{"compound": "Cu(110) with a PtIn2(110) overlayer, coincidence cell 4", "method": "ML-r2SCAN+rVV10", "remark": "this method failed a lab check", "work of separation W_sep [J/m^2]": 2.47}
{"compound": "amorphous As25Si5Se70", "method": "an ML model of a learned potential", "volumetric mass density [g/cm3]": 4.04}
{"compound": "LiBa3Ti2O9", "space_group": "P4/mmm", "method": "ML-DFT (r2SCAN)", "predicted band gap Eg [eV]": 0.00}
{"compound": "NaLi2La2YSi3O12", "space_group": "P21/c", "system": "(11-2) surface", "method": "ML-DFT (r2SCAN)", "specific surface energy [J/m^2]": 1.05}